Values estimated by a neural network for possibly hypothetical materials

NiAlON (space group Pna2₁, #33) / ML-evGW0 / predicted Eg 2.28 eV
SrScF₅ (space group C2/c, #15) / ML-HSE06 hybrid DFT / predicted Eg 8.98 eV
YSc₅US₅ (space group R3m, #160) / ML-GW (G0W0 from HSE06) / predicted Eg 0.08 eV
KCuP₂Se₅ (space group P2₁/c, #14) / ML-DD-RSH-CAM with spin-orbit coupling / predicted Eg 2.82 eV
Ga₂GeS (space group I4̄2d, #122) / ML-evGW0 / predicted Eg 1.71 eV
SrIrH₅ (space group Pna2₁, #33) / ML-HSE06 hybrid DFT / predicted Eg 3.61 eV
CaGaAlSnN₄ (space group I4̄, #82) / ML-HSE06 hybrid DFT / predicted Eg 2.80 eV
Ti₁₂Cu₆Mo₂P₃O₄ (space group R3̄m, #166) / ML-HSE06 hybrid DFT / predicted Eg 0.00 eV